Estimates from a network trained on simulations for known or invented materials:

We ran ML-r2SCAN+rVV10 with HSE06 band edges on N on Se's site in GeAsSe (Pnna) (remark: further charges may be stable) and found that its transition level above valence band (0/-1) is 0.78 eV.
We ran ML-r2SCAN+rVV10 on Cu$_{2}$GeS$_{3}$(010) (Cc)/CdTe(111)B (F-43m) (remark: this method failed a lab check) and found that its work of separation is 0.47 J/m².